Surrogate-model predictions

[ML-r2SCAN] tetragonal Ca2Ag4GaSn3 in P-4m2, #115: least unscreened plasma energy over polarisations = 4.99 eV
[ML-r2SCAN] Ca2Pt2Sn in Immm: least unscreened plasma energy over polarisations = 2.47 eV
[ML-r2SCAN] hexagonal Nb3Ag2AuAl3 in P-62m, #189: least unscreened plasma energy over polarisations = 1.98 eV
[ML-r2SCAN] trigonal BaYAg2In2 in P-3m1, #164: least unscreened plasma energy over polarisations = 2.57 eV
[ML-r2SCAN+rVV10] orthorhombic Ba2AuS in Pmmn, #59: least unscreened plasma energy over polarisations = 1.30 eV
[ML-r2SCAN+rVV10] rhombohedral Y2Mg2Ni3Bi10 in R-3, #148: least unscreened plasma energy over polarisations = 2.80 eV
[ML-r2SCAN] monoclinic Fe3Ir in P21/m, #11: least unscreened plasma energy over polarisations = 4.44 eV
[ML-r2SCAN] trigonal Nd2CdGe2 in P-31m, #162: least unscreened plasma energy over polarisations = 1.90 eV
[ML-r2SCAN] Ti5Ge6SbN11 in P21212: least unscreened plasma energy over polarisations = 0.42 eV
[ML-r2SCAN] Nb4AlSnN2 in P-6m2: least unscreened plasma energy over polarisations = 2.43 eV
[ML-r2SCAN] orthorhombic Y3IrMg5 in Imm2, #44: least unscreened plasma energy over polarisations = 2.67 eV
[ML-r2SCAN] Pt3Pb2Se2 in Cmcm: least unscreened plasma energy over polarisations = 1.81 eV